# A fitted model's guesses for known or invented materials

ML-DFT-r2SCAN run on Sr₂Ni₃AlI₄ (space group P4/mmm) finished: mean sound speed = 1.8 km/s